# Surrogate-model predictions

Calculations on the (202̄3) facet of CaHfRe₃Os [P6₃mc] with ML-r2SCAN meta-GGA yield a surface energy of 2.55 J/m².